ML estimates for materials that may not exist (not simulated directly)

Q: What does ML-hybrid DFT (HSE06) give for N incorporated on the S sublattice (N$_{\mathrm{S}}$) in triclinic AuPS$_4$ (space group P$\bar{1}$) (remark: further charges may be stable)?
A: The transition level above valence band (0/-1) is 1.0 eV.

Task: estimate the ML-hybrid DFT (HSE06) result for I incorporated on the Se sublattice (I$_{\mathrm{Se}}$) in orthorhombic CuP$_2$Se (space group Pbca) (remark: further charges may be stable).
Answer: transition level above valence band (0/-1) 0.9 eV

Q: What does ML-r2SCAN with HSE06 band edges give for interstitial H (H$_{\mathrm{i}}$) in trigonal As$_4$Cu$_2$Mg$_2$Sr$_3$ (space group P$\bar{3}$m1) (remark: further charges may be stable)?
A: The transition level above valence band (0/-1) is 0.1 eV.

Task: estimate the ML-r2SCAN+rVV10 with HSE06 band edges result for P incorporated on the Te sublattice (P$_{\mathrm{Te}}$) in tetragonal Cd$_3$Te$_4$Zn (space group I$\bar{4}$2m) (remark: further charges may be stable).
Answer: transition level above valence band (0/-1) 0.1 eV

Q: What does ML-hybrid DFT (HSE06) give for a vacant Ti site (Va$_{\mathrm{Ti}}$) in monoclinic B$_6$Mg$_9$O$_{26}$Ti$_4$ (space group P2$_1$/m) (remark: further charges may be stable)?
A: The transition level above valence band (0/-1) is 1.9 eV.

Q: What does ML-hybrid DFT (HSE06) give for Mg incorporated on the Sc sublattice (Mg$_{\mathrm{Sc}}$) in cubic O$_3$Sc$_2$ (space group Ia$\bar{3}$) (remark: further charges may be stable)?
A: The transition level above valence band (0/-1) is 0.7 eV.

Q: What does ML-hybrid DFT (HSE06) give for N incorporated on the As sublattice (N$_{\mathrm{As}}$) in rhombohedral AsBeGaTe (space group R3m) (remark: further charges may be stable)?
A: The transition level above valence band (0/-1) is 1.3 eV.

Q: What does ML-hybrid DFT (HSE06) give for a vacant Se site (Va$_{\mathrm{Se}}$) in monoclinic Ag$_2$CsSc$_3$Se$_6$ (space group C2/m) (remark: further charges may be stable)?
A: The transition level above valence band (0/-1) is 1.6 eV.

Q: What does ML-r2SCAN+rVV10 with HSE06 band edges give for Si on Al's site in AgCdAlTe3 (space group Cm) (remark: further charges may be stable)?
A: The transition level above valence band (0/-1) is 1.0 eV.

Task: estimate the ML-r2SCAN with HSE06 band edges result for N vacancy in AlN2 (space group P43212) (remark: further charges may be stable).
Answer: transition level above valence band (0/-1) 3.0 eV

Q: What does ML-hybrid DFT (HSE06) give for Sb incorporated on the Ge sublattice (Sb$_{\mathrm{Ge}}$) in tetragonal GeP$_2$Zn (space group I$\bar{4}$2d) (remark: further charges may be stable)?
A: The transition level above valence band (0/-1) is 1.8 eV.

Q: What does ML-hybrid DFT (HSE06) give for Cr incorporated on the In sublattice (Cr$_{\mathrm{In}}$) in hexagonal In$_3$O$_4$P (space group P6$_3$) (remark: further charges may be stable)?
A: The transition level above valence band (0/-1) is 0.9 eV.